formula & space group & system & theory & result \\
\hline
Sc₃InSiNiN₆ & P2₁/c & temperature: 300 & ML-DFT (r2SCAN) & mean lattice thermal conductivity with one isotope of each element at 300 K by the Boltzmann equation in r2SCAN 6.7 W/(m K) \\
Sr₂TlNbO₆ & C2/m & at 300 K & ML-DFT (r2SCAN) & isotopically pure lattice thermal conductivity 2.33 W/(m K) \\
Mg₄Sb₂O₉ & P3̄c1 & - & ML-DFT (r2SCAN) & mean lattice thermal conductivity with one isotope of each element at 300 K by the Boltzmann equation in r2SCAN 11.4 W/(m K) \\
K3Sn(B12Br12)Br3 & R3 & temperature: 300 & ML-r2SCAN+rVV10 & mean lattice thermal conductivity with one isotope of each element at 300 K by the Boltzmann equation in r2SCAN 0.268 W/(m K) \\
body-centered tetragonal lithium boronitride & - & at 300 K & ML-DFT (r2SCAN) & isotopically pure lattice thermal conductivity 5.6 W/(m K) \\
Ca₂Ga₂SiP₂Se₁₂ & P1̄ & at 300 K & ML-r2SCAN+rVV10 & isotopically pure lattice thermal conductivity 0.56 W/(m K) \\
Ba3LaCuAs4 & Cm & temperature: 300 & ML-DFT (r2SCAN) & mean lattice thermal conductivity with one isotope of each element at 300 K by the Boltzmann equation in r2SCAN 1.57 W/(m K) \\
RuGa₃ & I4₁32 & at 300 K & ML-DFT (r2SCAN) & isotopically pure lattice thermal conductivity 5.2 W/(m K) \\
Ba₂Ge₄Te₃Se₇ & Cc & - & ML-r2SCAN+rVV10 & mean lattice thermal conductivity with one isotope of each element at 300 K by the Boltzmann equation in r2SCAN 0.297 W/(m K) \\
NaHoO₂ & P2₁/c & at 300 K & ML-DFT (r2SCAN) & isotopically pure lattice thermal conductivity 5.6 W/(m K) \\
HgBeTe₂ & I4̄2d & temperature: 300 & ML-r2SCAN+rVV10 & mean lattice thermal conductivity with one isotope of each element at 300 K by the Boltzmann equation in r2SCAN 1.66 W/(m K) \\
Mg₃BeSe₄ & P2₁ & - & ML-DFT (r2SCAN) & mean lattice thermal conductivity with one isotope of each element at 300 K by the Boltzmann equation in r2SCAN 12.9 W/(m K) \\
Ca₃GeO & Pm3̄m & - & ML-DFT (r2SCAN) & mean lattice thermal conductivity with one isotope of each element at 300 K by the Boltzmann equation in r2SCAN 6.4 W/(m K) \\
GaAs(PO4)2 & C2/m & at 300 K & ML-r2SCAN+U & isotopically pure lattice thermal conductivity 4.3 W/(m K) \\
Mg₂Zn₄C₃N₈ & R3 & at 300 K & ML-DFT (r2SCAN) & isotopically pure lattice thermal conductivity 7.5 W/(m K) \\
Cd₆Te₁₀I₁₅Cl & P1 & temperature: 300 & ML-DFT (r2SCAN) & mean lattice thermal conductivity with one isotope of each element at 300 K by the Boltzmann equation in r2SCAN 0.258 W/(m K) \\
CaBe₂As₂ & I4/mmm & temperature: 300 & ML-r2SCAN+rVV10 & mean lattice thermal conductivity with one isotope of each element at 300 K by the Boltzmann equation in r2SCAN 8.0 W/(m K) \\
WMo₃Te₄S₄ & P6̄m2 & at 300 K & ML-r2SCAN+rVV10 & isotopically pure lattice thermal conductivity 39 W/(m K) \\
AlV₄BiB₂O₁₆ & P1̄ & - & ML-DFT (r2SCAN) & mean lattice thermal conductivity with one isotope of each element at 300 K by the Boltzmann equation in r2SCAN 2.03 W/(m K) \\
CaMoCO₆ & Pmn2₁ & at 300 K & ML-DFT (r2SCAN) & isotopically pure lattice thermal conductivity 1.46 W/(m K) \\
Cu₂Ag₄Sn₃Se₉ & P1̄ & at 300 K & ML-DFT (r2SCAN) & isotopically pure lattice thermal conductivity 0.48 W/(m K) \\
Ca₃MgO₄ & Pm3̄m & temperature: 300 & ML-DFT (r2SCAN) & mean lattice thermal conductivity with one isotope of each element at 300 K by the Boltzmann equation in r2SCAN 8.2 W/(m K) \\
La₆Mn₉SnO₂₉ & Cmc2₁ & at 300 K & ML-r2SCAN+rVV10 & isotopically pure lattice thermal conductivity 5.5 W/(m K) \\
SeV₂MoO₆ & R3 & at 300 K & ML-r2SCAN+U & isotopically pure lattice thermal conductivity 7.5 W/(m K) \\
KLiSnS₂ & C2/m & at 300 K & ML-r2SCAN+rVV10 & isotopically pure lattice thermal conductivity 1.43 W/(m K) \\
Rb₃V₂O₄ & Pnma & at 300 K & ML-r2SCAN+rVV10 & isotopically pure lattice thermal conductivity 1.14 W/(m K) \\
ordered Hg₀.₅Mg₀.₅Te & Pna2₁ & at 300 K & ML-r2SCAN+rVV10 & isotopically pure lattice thermal conductivity 0.65 W/(m K) \\
zinc metasilicate & R3̄ & - & ML-DFT (r2SCAN) & mean lattice thermal conductivity with one isotope of each element at 300 K by the Boltzmann equation in r2SCAN 12.4 W/(m K) \\
calcium metaantimonate & P3̄1m & - & ML-r2SCAN+rVV10 & mean lattice thermal conductivity with one isotope of each element at 300 K by the Boltzmann equation in r2SCAN 13.9 W/(m K) \\
Sr₆PoSe₅ & C2/m & - & ML-DFT (r2SCAN) & mean lattice thermal conductivity with one isotope of each element at 300 K by the Boltzmann equation in r2SCAN 6.0 W/(m K) \\
SrNb2O6 & C2221 & at 300 K & ML-DFT (r2SCAN) & isotopically pure lattice thermal conductivity 2.56 W/(m K) \\
strontium monoaluminate & P2₁/c & - & ML-DFT (r2SCAN) & mean lattice thermal conductivity with one isotope of each element at 300 K by the Boltzmann equation in r2SCAN 2.27 W/(m K) \\